compound  symmetry  theory  bulk modulus B0 [GPa]
Sn3Ti5As  Pmmn  ML-r²SCAN  116
ZnAuRhLa2  P21/m  ML-r²SCAN  66
Tb2LaSe4  I-42d  ML-r2SCAN+rVV10  76
Zr3AlVCo2Pd2  Pmmn  ML-r²SCAN  145
Bi8SnIn9Al  Cmmm  ML-r2SCAN+rVV10  44.5
Ru2Mn2Cu3MgO12  C2/m  ML-r²SCAN  196
LaGeSiF  P2221  ML-r²SCAN  74
Nb8V  I4/mmm  ML-r²SCAN  168
GaNbSi  Fdd2  ML-GGA-PBEsol  162
InNb4Ta3  P4/mmm  ML-r²SCAN  176
GaCuNiTi  C2/m  ML-r²SCAN  165
Co9Fe12Si5B12  F-43m  ML-r²SCAN  243
Sc5Pd7K5S19  P3m1  ML-r2SCAN+rVV10  45.4
Sc2MgRh4Al  P4/mmm  ML-r²SCAN  159
ScTe4Au7S4  P3m1  ML-r2SCAN+rVV10  47.4
Bi6Ga2Zn3MgSr4  P4/nmm  ML-r²SCAN  39.4